Estimated by a model fitted to DFT

cubic PdSb$_2$(110) on hexagonal Ti$_5$Si$_3$(10$\bar{1}$0) by estimated r2SCAN+rVV10 => work of separation W$_{sep}$ 3.2 J m-2
VSi$_2$(0001) (C40 type)/La(111) interface by estimated r2SCAN+rVV10 (remark: this method has passed no lab check, and failed one on pairs that react) => work of separation W$_{sep}$ 2.77 J m-2
tetragonal BaZrN$_2$(001) on cubic CdO(100) by estimated r2SCAN+rVV10 => work of separation W$_{sep}$ 0.97 J m-2
cubic Bi$_2$Ir$_2$O$_7$(111) on cubic K$_2$SnCl$_6$(111) by estimated r2SCAN+rVV10 (remark: this method failed a lab check: work of separation) => work of separation W$_{sep}$ 0.66 J m-2
cubic Ir(100) on orthorhombic IrGe(001) by estimated r2SCAN+rVV10 => work of separation W$_{sep}$ 4.12 J m-2
cubic LaBi(100) on cubic Nb$_3$Pt(100) by estimated r2SCAN+rVV10 => work of separation W$_{sep}$ 2.14 J m-2
cubic YMg(110) on tetragonal CuAl$_2$(101) by estimated r2SCAN+rVV10 => work of separation W$_{sep}$ 2.39 J m-2
monoclinic Ba$_3$P$_{14}$(010) on rhombohedral Y$_6$WO$_{12}$(01$\bar{1}$2) by estimated r2SCAN+rVV10 => work of separation W$_{sep}$ 1.19 J m-2
monoclinic Pd$_7$Se$_2$(10$\bar{1}$) on hexagonal Mg(0001) by estimated r2SCAN+rVV10 => work of separation W$_{sep}$ 2.86 J m-2
tetragonal In(110) on cubic FeRh(100) by estimated r2SCAN+rVV10 => work of separation W$_{sep}$ 2.78 J m-2
Pm-3m BaSnO3(100) on P-42m AgIn5Se8(001) by estimated r2SCAN+rVV10 => work of separation W$_{sep}$ 0.71 J m-2
orthorhombic Cu$_2$SnTe$_3$(010) on monoclinic ZrSe$_3$(001) by estimated r2SCAN+rVV10 (remark: this method failed a lab check: work of separation) => work of separation W$_{sep}$ 0.23 J m-2
SrO(110) (rock salt type)/Ca(001) interface by estimated r2SCAN+rVV10 (remark: this method failed a lab check: a work of adhesion's change between two substrates) => work of separation W$_{sep}$ 1.29 J m-2
trigonal SiTe$_2$(0001) on orthorhombic GdAlO$_3$(110) by estimated r2SCAN+rVV10 (remark: this method failed a lab check: work of separation) => work of separation W$_{sep}$ 0.4 J m-2
tetragonal Pd$_4$Se(001) on cubic ZrW$_2$(110) by estimated r2SCAN+rVV10 => work of separation W$_{sep}$ 5.4 J m-2
tetragonal BaSe$_3$(100) on hexagonal CdSe(0001)A by estimated r2SCAN+rVV10 => work of separation W$_{sep}$ 0.76 J m-2
P63/mmc Ho(10-10) on P63/mmc CrSb(10-10) by estimated r2SCAN+rVV10 => work of separation W$_{sep}$ 2.58 J m-2
Pm-3m YZn(100) on Pm-3m ScAl3(100) by estimated r2SCAN+rVV10 => work of separation W$_{sep}$ 2.6 J m-2
hexagonal Ti$_2$AlN(0001) on orthorhombic Cu$_2$SnTe$_3$(010) by estimated r2SCAN+rVV10 => work of separation W$_{sep}$ 2.77 J m-2
cubic NaCl(100) on cubic Rb$_2$O(111) by estimated r2SCAN+rVV10 => work of separation W$_{sep}$ 0.22 J m-2
hexagonal Ti$_3$Al(0001) on orthorhombic ScAlN$_2$(100) [wurtzite (11-20)] by estimated r2SCAN+rVV10 (remark: this method failed a lab check: work of separation) => work of separation W$_{sep}$ 3.17 J m-2
orthorhombic InS(101) on orthorhombic Bi$_2$S$_3$(100) by estimated r2SCAN+rVV10 => work of separation W$_{sep}$ 0.35 J m-2
TiO$_2$(101) (rutile structure)/Fe(110) interface by estimated r2SCAN+rVV10 (remark: this method failed a lab check: a work of adhesion's change between two substrates) => work of separation W$_{sep}$ 1.97 J m-2
P213 RuSi(100) on Pm-3m Ca3BiN(110) by estimated r2SCAN+rVV10 => work of separation W$_{sep}$ 1.64 J m-2
cubic TbZn(110) on tetragonal Ta$_3$B$_2$(100) by estimated r2SCAN+rVV10 => work of separation W$_{sep}$ 3.47 J m-2
tetragonal IrO$_2$(100) on rhombohedral InF$_3$(0001) by estimated r2SCAN+rVV10 (remark: this method failed a lab check: work of separation) => work of separation W$_{sep}$ 0.77 J m-2
cubic ZrW$_2$(111) on cubic ZrRu(111) by estimated r2SCAN+rVV10 => work of separation W$_{sep}$ 4.63 J m-2
cubic YbIn(111) on hexagonal Ti(0001) by estimated r2SCAN+rVV10 => work of separation W$_{sep}$ 2.79 J m-2
trigonal NiTe$_2$(0001) on cubic LaPd$_3$(111) by estimated r2SCAN+rVV10 => work of separation W$_{sep}$ 1.61 J m-2
tetragonal ScVO$_4$(110) on rhombohedral BaTiF$_6$(11$\bar{2}$0) by estimated r2SCAN+rVV10 => work of separation W$_{sep}$ 0.44 J m-2
In$_2$O$_3$(110) (bixbyite structure)/Cu(111) interface by estimated r2SCAN+rVV10 (remark: this method failed a lab check: a work of adhesion's change between two substrates) => work of separation W$_{sep}$ 1.68 J m-2
tetragonal AgAlS$_2$(101) on tetragonal AgIn$_5$Se$_8$(001) by estimated r2SCAN+rVV10 => work of separation W$_{sep}$ 0.47 J m-2